Surrogate-model predictions

{"compound": "baddeleyite (zirconia)", "system": "Ni(i)–Si(Zr) pair", "method": "surrogate hybrid DFT (HSE06)", "remark": "shallow levels aren't counted", "(+1/0) defect level above the top of the valence band [eV]": 3.14}
{"compound": "monoclinic gallium oxide", "system": "O(Ga)–Mo(Ga) pair", "method": "ML-predicted hybrid DFT (HSE06)", "remark": "shallow levels aren't counted", "(+2/+1) defect level above the top of the valence band [eV]": 2}
{"compound": "α-alumina", "system": "Fe(Al)–Cl(O) pair", "method": "ML-hybrid DFT (HSE06)", "remark": "shallow levels aren't counted", "(−2/−3) defect level above the top of the valence band [eV]": 8.09}
{"compound": "ferroelectric orthorhombic hafnium oxide", "system": "Nb(Hf)–Li(Hf) pair", "method": "ML-predicted hybrid DFT (HSE06)", "remark": "shallow levels aren't counted", "(−4/−5) defect level above the top of the valence band [eV]": 6.03}